A fitted model's guesses (not first-principles results).

With ML-r2SCAN, we obtain for a neutral O vacancy in Lu2Zr2O7 in Fd-3m a total magnetic moment difference (cell with one vacancy minus perfect cell) of 0.003 Bohr magnetons. Calculations on a neutral Mg vacancy in Sr2Mg12Pt7 in P-6 with ML-r2SCAN yield a total magnetic moment difference (cell with one vacancy minus perfect cell) of 0.002 Bohr magnetons. With ML-r2SCAN, we obtain for a neutral C-site vacancy (V$_\text{C}$) in cubic tungsten tantalum carbide WTaC$_2$ in Fd-3m a total magnetic moment difference (cell with one vacancy minus perfect cell) of -0.002 Bohr magnetons. Calculations on a neutral Al vacancy in ZnAlSbTe in I-4m2 with ML-r²SCAN+rVV10 yield a total magnetic moment difference (cell with one vacancy minus perfect cell) of 0.272 Bohr magnetons. With ML-r2SCAN, we obtain for a neutral Se-site vacancy (V$_\text{Se}$) in monoclinic AgZrAsSe$_5$ in C2/m a total magnetic moment difference (cell with one vacancy minus perfect cell) of -0.001 Bohr magnetons. With ML-r²SCAN+rVV10, we obtain for a neutral Bi-site vacancy (V$_\text{Bi}$) in triclinic Bi$_6$PRhSe$_{10}$ in P-1 a total magnetic moment difference (cell with one vacancy minus perfect cell) of 0.589 Bohr magnetons. Calculations on a neutral Cu vacancy in Cu3Ta22Sb36 in Cm with ML-r2SCAN yield a total magnetic moment difference (cell with one vacancy minus perfect cell) of 0.001 Bohr magnetons. Calculations on a neutral O vacancy in Sr2InGaMoO7 in C2 with ML-r2SCAN yield a total magnetic moment difference (cell with one vacancy minus perfect cell) of 0.005 Bohr magnetons. Calculations on a neutral Be-site vacancy (V$_\text{Be}$) in monoclinic Be$_3$Se$_2$S in C2 with ML-r²SCAN+rVV10 yield a total magnetic moment difference (cell with one vacancy minus perfect cell) of 0.498 Bohr magnetons. Calculations on a neutral Pd-site vacancy (V$_\text{Pd}$) in triclinic intermetallic Ag$_3$Pd$_2$ in P-1 with ML-r2SCAN yield a total magnetic moment difference (cell with one vacancy minus perfect cell) of 0.002 Bohr magnetons. Calculations on a neutral Ir-site vacancy (V$_\text{Ir}$) in orthorhombic intermetallic Nb$_2$Ir$_3$ in Pnma with ML-r2SCAN yield a total magnetic moment difference (cell with one vacancy minus perfect cell) of -0.001 Bohr magnetons. Calculations on a neutral N vacancy in Si13Nb3N16 in P-6m2 with ML-r2SCAN yield a total magnetic moment difference (cell with one vacancy minus perfect cell) of 0.010 Bohr magnetons. Calculations on a neutral Co-site vacancy (V$_\text{Co}$) in rhombohedral intermetallic Co$_5$Cu$_3$Ga$_7$Sn in R3m with ML-r2SCAN yield a total magnetic moment difference (cell with one vacancy minus perfect cell) of 1.212 Bohr magnetons. Calculations on a neutral Cd-site vacancy (V$_\text{Cd}$) in monoclinic AlGaCd$_4$Y$_{10}$Sc$_2$Se$_{16}$ in Pm with ML-r2SCAN yield a total magnetic moment difference (cell with one vacancy minus perfect cell) of 0.006 Bohr magnetons. Calculations on a neutral Li-site vacancy (V$_\text{Li}$) in tetragonal lithium copper tin sulfide Li$_2$CuSnS$_4$ in I-42m with ML-r²SCAN+rVV10 yield a total magnetic moment difference (cell with one vacancy minus perfect cell) of 0.005 Bohr magnetons. Calculations on a neutral O-site vacancy (V$_\text{O}$) in orthorhombic bismuth indium oxide Bi$_2$In$_4$O$_9$ in Pbam with ML-r2SCAN yield a total magnetic moment difference (cell with one vacancy minus perfect cell) of -0.003 Bohr magnetons. With ML-r2SCAN, we obtain for a neutral Ni-site vacancy (V$_\text{Ni}$) in tetragonal intermetallic Ta$_2$Ni$_3$Cs$_3$ in P4mm a total magnetic moment difference (cell with one vacancy minus perfect cell) of 0.004 Bohr magnetons. With ML-PBE0, we obtain for a neutral O-site vacancy (V$_\text{O}$) in tetragonal strontium hafnium oxide Sr$_2$HfO$_4$ in I4/mmm a total magnetic moment difference (cell with one vacancy minus perfect cell) of -0.003 Bohr magnetons. Calculations on a neutral S-site vacancy (V$_\text{S}$) in monoclinic tin palladium sulfide SnPd$_2$S$_4$ in P2$_1$/m with ML-r2SCAN yield a total magnetic moment difference (cell with one vacancy minus perfect cell) of -0.001 Bohr magnetons. Calculations on a neutral Ir vacancy in IrPt5 in Cmmm with ML-r2SCAN yield a total magnetic moment difference (cell with one vacancy minus perfect cell) of 0.005 Bohr magnetons. Calculations on a neutral N vacancy in HfNbN2 in P63/mmc with ML-r2SCAN yield a total magnetic moment difference (cell with one vacancy minus perfect cell) of 0.001 Bohr magnetons. Calculations on a neutral O-site vacancy (V$_\text{O}$) in monoclinic Ba$_2$O$_5$Se in P2$_1$/c with ML-r2SCAN yield a total magnetic moment difference (cell with one vacancy minus perfect cell) of -0.010 Bohr magnetons. With ML-r2SCAN, we obtain for a neutral Ir vacancy in ReIr3 in P63/mmc a total magnetic moment difference (cell with one vacancy minus perfect cell) of 0.001 Bohr magnetons. With ML-r2SCAN, we obtain for a neutral Ru-site vacancy (V$_\text{Ru}$) in cubic titanium iron ruthenium silicide TiFeRuSi in F-43m a total magnetic moment difference (cell with one vacancy minus perfect cell) of 0.003 Bohr magnetons. With ML-r²SCAN+rVV10, we obtain for a neutral Sr vacancy in Sr3ZrSe5 in Cmcm a total magnetic moment difference (cell with one vacancy minus perfect cell) of 0.004 Bohr magnetons. With ML-r²SCAN+rVV10, we obtain for the neutral As vacancy (V_As) in RbAsS3 in #4 a total magnetic moment difference (cell with one vacancy minus perfect cell) of 0.998 Bohr magnetons. Calculations on a neutral N-site vacancy (V$_\text{N}$) in tetragonal hafnium niobium nitride Hf$_4$NbN$_4$ in I4/m with ML-r2SCAN yield a total magnetic moment difference (cell with one vacancy minus perfect cell) of 0.001 Bohr magnetons. With ML-r2SCAN, we obtain for a neutral O-site vacancy (V$_\text{O}$) in orthorhombic scandium aluminum copper oxide Sc$_2$AlCu$_4$O$_5$ in Pmmn a total magnetic moment difference (cell with one vacancy minus perfect cell) of 0.009 Bohr magnetons. Calculations on a neutral Mg-site vacancy (V$_\text{Mg}$) in trigonal Cu$_3$Mg$_2$Ca$_3$LiAs$_6$ in P31m with ML-r2SCAN yield a total magnetic moment difference (cell with one vacancy minus perfect cell) of -0.001 Bohr magnetons. Calculations on a neutral Te-site vacancy (V$_\text{Te}$) in monoclinic copper aluminum telluride Cu$_3$Al$_2$Te$_6$ in C2 with ML-r²SCAN+rVV10 yield a total magnetic moment difference (cell with one vacancy minus perfect cell) of 0.000 Bohr magnetons. Calculations on a neutral O-site vacancy (V$_\text{O}$) in rhombohedral Pb$_2$ScSbO$_6$ (lead scandium antimonate) in R3 with ML-r2SCAN yield a total magnetic moment difference (cell with one vacancy minus perfect cell) of -0.001 Bohr magnetons. With ML-r²SCAN+rVV10, we obtain for a neutral Rb-site vacancy (V$_\text{Rb}$) in orthorhombic rubidium lead antimonide Rb$_2$PbSb$_2$ in Cmc2$_1$ a total magnetic moment difference (cell with one vacancy minus perfect cell) of 0.000 Bohr magnetons.